This document contains no calculations or measurements, only machine-learned estimates of what each named method would give. Some random noise has been added.

Estimated association energy (energy released on pairing, with all species neutral) for Al at an interstitial site adjacent to Sc on the Si sublattice in SiGe (ML-predicted HSE06): 3.3 eV.
The neutral binding energy (referenced to the two isolated neutral defects, positive if pairing is favoured) for Zr substituting for Ge adjacent to the Cu interstitial in SiGe (F-43m), according to ML-predicted HSE06, is about 1.1 eV.
In the case of P on a host lattice site in the first coordination shell of a single Pd interstitial in silicon, the neutral-pair binding energy (positive when the pair is more stable than its separate neutral parts) from ML-predicted HSE06 is 0.78 eV.
At the ML-predicted HSE06 level, the defect binding energy (pair and separate parts all uncharged, positive means bound) for substitutional La as a nearest neighbour of vanadium occupying one Ge site in germanium is about 2.48 eV.
Entry for a monovacancy with two Zn substituted in its first shell in silicon after capturing the vanadium interstitial: ML-predicted HSE06 sequential binding energy (energy with which the preformed neutral cluster holds one further neutral interstitial) = 2.2 eV.
Within the ML-predicted HSE06 approximation, the pair stabilization energy (energy saved by combining two neutral defects into a neutral complex) for the 1NN complex of an extra Ni atom between lattice sites with one Ti atom in an interstitial position in Ge takes the value 1.3 eV.
Result for SiGe, ordered as zinc blende (the real alloy is random) with Cu substituting for Si sitting right next to substitutional Li on the Ge site, ML-predicted HSE06 level, neutral-pair binding energy (positive when the pair is more stable than its separate neutral parts): 1.5 eV.
With the ML-predicted HSE06 functional, the defect-defect binding energy for a defect pair in SiGe with one Br atom in place of a host Si atom next to an extra Co atom between lattice sites (remark: all defects neutral) works out to about 1.3 eV.
The value we adopt for the ML-predicted HSE06 defect-pair binding energy (all species neutral, positive for attraction) of Si with the Se-on-Si substitution sitting right next to the Co interstitial is 0.8 eV.
The ML-predicted HSE06 prediction for the binding energy (cost of moving the two defects far apart, all species neutral) of SiGe with one As atom in place of a host Ge atom sitting right next to Cd substituting for Ge is about 1.32 eV.
With exchange and correlation described by ML-predicted HSE06, the trapping energy (energy released when the neutral cluster binds one more neutral interstitial) for silicon containing W at an interstitial site attached to the vacancy-centred Zn3V cluster is 2.2 eV.
The ML-predicted HSE06 trapping energy (energy released when the neutral cluster binds one more neutral interstitial) for the complex formed when an interstitial Nb atom joins the dopant-decorated vacancy Be3V in silicon is 1.99 eV.
